Crystal  Symmetry  System  Functional  Remark  Result
Cd1 Ge1 Se2 Sn3 Te3  P3m1, no. 156  carriers: holes  ML-HSE06 with spin-orbit coupling where it matters, averaged at 300 K, over all directions  -  average hole effective mass (HSE06) 0.231 m_0
NaSbO3/Ba0.5Ca0.5Sn0.75Ti0.25O3 on Ba0.5Pb0.5TiO3(001)  -  -  an ML model of a dielectric-dependent hybrid+SOC  this method failed a lab check  CBO (Ba₀.₅Ca₀.₅Sn₀.₇₅Ti₀.₂₅O₃ relative to NaSbO₃) 2.29 eV
amorphous Ga55Ta33La12 oxide  -  -  ML-HSE06  a learned potential made the glass  predicted band gap including tail states 4.84 eV
interface of Sr₀.₅Ba₀.₅HfO₃ with silver niobate, strained to LaInO₃ (001)  -  -  an ML model of a dielectric-dependent hybrid+SOC  this method failed a lab check  VBO (Ba₀.₅Sr₀.₅HfO₃ relative to AgNbO₃) -1.14 eV